Calculated results with some random noise added

- W in Im-3m, Mg_W-V_W pair, bcc: approximate r2SCAN migration barrier (in all three dimensions) 2.09 eV
- rhombohedral LaAlO3, one Si atom in place of a host Al atom with F on the O sublattice as its nearest neighbour: approximate HSE06 binding energy (positive if they attract) (between neutral defects) -0.07 eV
- HfZrO4 in Pc, C on the O sublattice with one Ga atom in place of a host Hf atom as its nearest neighbour, an ordered alloy: approximate HSE06 (remark: the host may rearrange around C_O–Ga_Hf(+5); C_O–Ga_Hf(+5) may not be converged; the host may rearrange around C_O(+6); C_O(+6) may not be converged) association energy for C_O(+6) + Ga_Hf(-1) → C_O–Ga_Hf(+5) 2.63 eV
- cubic BN, Mg in place of one B atom: approximate HSE06 distance of the 0/-1 level below the conduction band 5.05 eV
- α-quartz SiO2 in P3221, complex of C substituting for O and a K atom at an interstitial site: approximate HSE06 (remark: the host may rearrange around K_i(-1)) binding energy (positive if they attract) (Fermi level at the conduction band's bottom) 1.24 eV
- diamond, O on C's site next to Sn on C's site: approximate HSE06 transition level above valence band (+2/+1) 0.07 eV
- monoclinic ZrO2 in P21/c, Ca-on-Zr substitution next to La occupying one Zr site: approximate HSE06 (remark: the host may rearrange around Ca_Zr–La_Zr(-1); the host may rearrange around Ca_Zr(0)) pair binding energy at total charge -1 1.32 eV
- monoclinic HfO2, Ti_Hf-O_i complex: approximate HSE06 complex binding energy with E_F at the host's own trapped hole's level 0.08 eV
- 4H-SiC, Ti on Si's site next to interstitial C: approximate HSE06 binding energy of the complex formed via Ti_Si(0) + C_i(+2) → Ti_Si–C_i(+2) 1.28 eV
- A-La2O3, Y occupying one La site paired with Y occupying one La site at nearest-neighbour distance: approximate HSE06 (remark: a level of Y_La(-1) may be missing) binding energy with the Fermi level at the conduction band's bottom -0.26 eV
- diamond cubic Si, Au on Si's site next to In on Si's site: approximate HSE06 0/-1 ionization level above the VBM 0.12 eV
- zinc-blende CdTe, interstitial Sn atoms carrying total charge +2: approximate HSE06 migration barrier (in all three dimensions) 1.13 eV
- beta-Ga2O3, nitrogen atom occupying an oxygen site: approximate HSE06 transition level below conduction band (0/-1) 1.39 eV
- zinc-blende SiGe in F-43m, interstitial O next to interstitial O, an ordered alloy: approximate HSE06 energy released by the reaction O_i(0) + O_i(0) → O_i–O_i(0) 0.25 eV
- Si2N2O in Cmc21, first-neighbour pair formed by B occupying one Si site and substitutional P on the Si site: approximate HSE06 0/-2 level relative to the VBM 5.82 eV
- α-Al2O3, C on Al's site next to C on O's site: approximate HSE06 (remark: a level of C_Al–C_O may be missing) neutral-state association energy 5.47 eV